ML-r2SCAN predicts that Ti4Mn2InSn [P-4m2, #115] has an absorption cross section per unit volume of a small sphere in water from 400 to 700 nm of 13.5 μm²/μm³.

ML-r2SCAN predicts that La2Ag2Hg [Cmmm, #65] has an absorption cross section per unit volume of a small sphere in water from 400 to 700 nm of 29.3 μm²/μm³.

ML-r2SCAN gives Sc4CuPt2Ag [R-3m] an absorption cross section per unit volume of a small sphere in water from 400 to 700 nm of 27.8 μm²/μm³.

ML-r2SCAN gives MgPtZn2 [Fm-3m] an absorption cross section per unit volume of a small sphere in water from 400 to 700 nm of 24.8 μm²/μm³.

ML-r2SCAN gives Zr3RhPt2Ga3 [P-62m, #189] an absorption cross section per unit volume of a small sphere in water from 400 to 700 nm of 10.8 μm²/μm³.

ML-r2SCAN predicts that CePr2Al2Cd3Ge [Pm, #6] has an absorption cross section per unit volume of a small sphere in water from 400 to 700 nm of 14.4 μm²/μm³.

ML-r2SCAN gives Ta2CuB2 [Immm, #71] an absorption cross section per unit volume of a small sphere in water from 400 to 700 nm of 13.5 μm²/μm³.

ML-r2SCAN gives GeIr14Pd [P4212, #90] an absorption cross section per unit volume of a small sphere in water from 400 to 700 nm of 8.09 μm²/μm³.

ML-r2SCAN gives Mg2ZnSn2 [Ibam, #72] an absorption cross section per unit volume of a small sphere in water from 400 to 700 nm of 9.2 μm²/μm³.

ML-r2SCAN gives Ir2ZrGa [Pmmn, #59] an absorption cross section per unit volume of a small sphere in water from 400 to 700 nm of 10.3 μm²/μm³.

ML-r2SCAN predicts that CaCo5C2 [Immm] has an absorption cross section per unit volume of a small sphere in water from 400 to 700 nm of 16.5 μm²/μm³.

ML-r2SCAN gives Zr2CrPt9 [P4/mmm, #123] an absorption cross section per unit volume of a small sphere in water from 400 to 700 nm of 8.29 μm²/μm³.

ML-r2SCAN predicts that La5AuIn3 [P63/mcm, #193] has an absorption cross section per unit volume of a small sphere in water from 400 to 700 nm of 23.4 μm²/μm³.

ML-r2SCAN gives Hf3PdPt2Zn2Al [Amm2, #38] an absorption cross section per unit volume of a small sphere in water from 400 to 700 nm of 13.8 μm²/μm³.

ML-r2SCAN predicts that La2Mn3Cu7Sn4 [Amm2, #38] has an absorption cross section per unit volume of a small sphere in water from 400 to 700 nm of 15.0 μm²/μm³.

ML-r2SCAN+U predicts that Sr2NiTaO6 [Fm-3m] has an absorption cross section per unit volume of a small sphere in water from 400 to 700 nm of 3.81 μm²/μm³.